Estimates, from a fitted model

For each compound: ML-estimated formation enthalpy [eV per atom]; ML-estimated Debye temperature Θ_D [K]; ML-estimated thermal conductivity [W/(m K)]; ML-estimated Young's modulus [GPa]; ML-estimated shear modulus μ [GPa]
Cr2 F10 Hf1 | -3.3, 380, 2.1, 100, 41
Ag1 Co3 Se3 Te1 Tl1 | -0.27, 180, 1.4, 55, 20
Li6 N4 O18 W3 | -1.6, 340, 1.8, 65, 26
rubidium tetrabromopalladate | -1.4, 130, 1.0, 16.0, 6.4
Zr6Ni7Sn16 | -0.52, 300, 14, 146, 56
LiAl0.7Ge0.3 | -0.31, 480, 6.1, 84, 36
Mn1 Sn1 | -0.09, 300, 8, 107, 42
V$_{0.4}$Sb$_{0.6}$Se$_{1.043}$ | -0.48, 210, 1.2, 59, 23
HfGa$_{1.18}$Pt$_{1.82}$ | -1.0, 240, 8, 164, 59
Br1 O1 Y1 (space group P4/nmm, no. 129) | -3.3, 270, 3.9, 67, 28
Ca1 N1 | -0.8, 460, 5.4, 96, 39
lanthanum dichloride | -2.5, 220, 3.2, 39.8, 15
NbCo2Ge | -0.39, 350, 16, 198, 74
Au2 Ba3 Pt2 Ti1 | -0.71, 140, 2.6, 50, 18
Br6 Cs4 Zn1 | -1.9, 120, 0.43, 15.9, 6.2
tricopper antimonide | -0.03, 260, 39, 98, 35
Y4MgZnRhAu3 | -0.74, 210, 12, 80, 29
NaBaTa2O6(OH) | -2.8, 390, 1.8, 150, 60
Pd6S | -0.13, 250, 19, 120, 43
Bi1 Pd1 Yb1 | -0.9, 170, 5.6, 70, 26
Ag2 Al7 | -0.06, 360, 77, 93, 33
Hg1 Rb1 | -0.24, 86, 3.7, 9.6, 3.7
Cs2 F4 Pd1 | -2.4, 170, 1.1, 24.3, 9
Ag9 Li1 Te5 | -0.22, 140, 0.23, 34.2, 13
Cu3 V1 | 0.09, 350, 32, 153, 56
Br1 Cu2 H3 O3 | -0.9, 310, 3.1, 53, 20
I1 Na6 Ni3 O7 Sm1 | -1.9, 340, 1.8, 73, 29
O3 Ti5 | -2.2, 600, 9, 258, 100
Mn1 Ru1 S4 | -0.67, 420, 6.4, 162, 65
As8 Y1 | -0.36, 270, 3.0, 77, 31
O3 Tb1 Y1 | -3.9, 450, 3.1, 189, 74
Br5 Rb2 Tl1 | -1.3, 110, 0.44, 14.9, 5.7